At the ML-r2SCAN with HSE06 band edges level, HfSi deposited on AlN(10-10) (remark: this method failed a lab check) shows a Schottky barrier to the conduction band of 2.48 eV.